Estimates, from a fitted model

For KCd<sub>4</sub>Al<sub>5</sub>S<sub>12</sub>, the room-temperature ML-estimated E_g is 2.89 eV.
For V<sub>3</sub>Bi<sub>0.94</sub>P<sub>0.06</sub>Pb<sub>3</sub>O<sub>12</sub>, the room-temperature ML-estimated E_g is 2.72 eV.
For Rb<sub>3</sub>Zn<sub>2</sub>In<sub>3</sub>Se<sub>8</sub>, the room-temperature ML-estimated E_g is 1.77 eV.
For SrY2Se4 (Pnma), the room-temperature ML-estimated E_g is 2.31 eV.
For DyBiP2O8, the room-temperature ML-estimated E_g is 5.41 eV.
For K₂EuSnSe₅, the room-temperature ML-estimated E_g is 1.40 eV.
For Cs<sub>2</sub>Mg<sub>6</sub>S<sub>7</sub>, the room-temperature ML-estimated E_g is 4.99 eV.
For ZnPr₃B₂AsO₁₁, the room-temperature ML-estimated E_g is 4.77 eV.
For Zn3Cs0.75N0.25O0.396, the room-temperature ML-estimated E_g is 1.67 eV.
For CuAg0.8S, the room-temperature ML-estimated E_g is 0.89 eV.
For Y3.18Ho0.82S6, the room-temperature ML-estimated E_g is 2.33 eV.
For Ca0.8Sr0.2AgSb (Pnma), the room-temperature ML-estimated E_g is 0.29 eV.